Surrogate-model predictions

| Compound | Space group | System | Functional | Remark | Result |
|---|---|---|---|---|---|
| 4H-SiC | - | nearest-neighbour pair of a vacancy on the C sublattice and Cl on the Si sublattice | ML-predicted HSE06 | shallow levels aren't counted | ε(+2/+1) above the valence band maximum 0.91 eV |
| monoclinic HfO2 | P21/c | single N interstitial as a nearest neighbour of the N_i defect | surrogate HSE06 | - | binding energy (positive if they attract) (between neutral defects) 1.87 eV |
| Si | Fd-3m | C migration by the interstitial mechanism, diamond-cubic, charge -2 | ML-r2SCAN | - | migration barrier 0.57 eV |
| GaN | P63mc | interstitial W atoms carrying total charge +4, wurtzite | estimated HSE06 | - | kinetic barrier to long-range diffusion 1.59 eV |